Compound  Functional  Remark  Ideal work of separation [J m⁻²]
V3Sb(100)/CoSn(0001) stack  ML-r²SCAN+rVV10  this method failed a lab check  3.92
LaP(100)/Si2N2O(100) stack, coincidence cell 3  ML-r²SCAN+rVV10  this method failed a lab check  2.04
NaHoS2(10-14)/In2O3(100) stack  ML-r²SCAN+rVV10  this method failed a lab check  1.45
BaTiF6(11-20)/CoF2(100) stack  ML-r²SCAN+rVV10  this method failed a lab check  0.57
P4/mmm TiAl(110) on Fm-3m CaO(100)  ML-r²SCAN+rVV10  this method failed a lab check  1.00
InSb(110)/V3B4(001) stack  ML-r²SCAN+rVV10  this method failed a lab check  2.45
BAs(110)/ErMg(110) stack, coincidence cell 3  ML-r²SCAN+rVV10  this method failed a lab check  2.64
ScNi2(110)/Mo2N(100) stack  ML-r²SCAN+rVV10  this method failed a lab check  3.64
Ti8C5(0001)/TaB2(10-11) stack  ML-r²SCAN+rVV10  this method failed a lab check  4.77
tetragonal MoO2(101)/AlGaAs2(100) [zincblende (110)] stack, coincidence cell 2  ML-r²SCAN+rVV10  this method failed a lab check  1.16
ZrTe2(0001)/ZnSnAs2(100) stack  ML-r²SCAN+rVV10  this method failed a lab check  0.28
Cmc21 Zn2PN3(100) on Fdd2 PtF4(110)  ML-r²SCAN+rVV10  this method failed a lab check  1.30
Ti2InN(0001)/NaHoS2(0001) stack, coincidence cell 3  ML-r²SCAN+rVV10  this method failed a lab check  0.38
I4/mcm W5Si3(101) on P63/mmc Sm(0001)  ML-r²SCAN+rVV10  this method failed a lab check  3.46
HgCdTe2(112) [zincblende (110)]/Ca2Si(001) stack  ML-r²SCAN+rVV10  this method failed a lab check  1.32
Lu2Ti2O7(110)/Ge(110) stack, coincidence cell 2  ML-r²SCAN+rVV10  this method failed a lab check  0.74
Ti5Si3(0001)/TiS3(001) stack  ML-r²SCAN+rVV10  this method failed a lab check  3.51
R-3m KNdTe2(0001) on P21/c LaVO4(010)  ML-r²SCAN+rVV10  this method failed a lab check  0.32
LaMg(111)/In4Sn3O12(001) stack  ML-r²SCAN+rVV10  this method failed a lab check  4.16
BaTiF6(01-12)/TiN(100) stack  ML-r²SCAN+rVV10  this method failed a lab check  0.86
Au(111)/Y3Al5O12(110) stack  ML-r²SCAN+rVV10  this method failed a lab check  1.14
Pd3S(001)/GaTe(20-1) stack  ML-r²SCAN+rVV10  this method failed a lab check  1.01
R-3m CsICl2(01-12) on F-43m ScNiSb(100)  ML-r²SCAN+rVV10  this method failed a lab check  1.39
LiBr(100)/BaB2Se6(001) stack  ML-r²SCAN+rVV10  this method failed a lab check  0.20
NaScO2(10-14)/hexagonal ZnS(0001)A [4H polytype] stack  ML-r²SCAN+rVV10  this method failed a lab check  0.65
Mo3Al2C(100)/GaSb(100) stack  ML-r²SCAN+rVV10  this method failed a lab check  2.61
WSi2(001)/TaO2(101) stack, coincidence cell 3  ML-r²SCAN+rVV10  this method failed a lab check  2.66
LaZn(100)/cubic CdS(100) stack  ML-r²SCAN+rVV10  this method failed a lab check  2.61
In(101)/ZrGeO4(001) stack  ML-r²SCAN+rVV10  this method failed a lab check  0.46
Li2Te(110)/MgNb2O6(110) stack  ML-r²SCAN+rVV10  this method failed a lab check  0.77
F-43m CdS(110) on P63/mmc Ta4AlC3(0001)  ML-r²SCAN+rVV10  this method failed a lab check  2.68
I4/mcm Ba3SiO5(001) on Fm-3m Pd(111)  ML-r²SCAN+rVV10  this method failed a lab check  1.36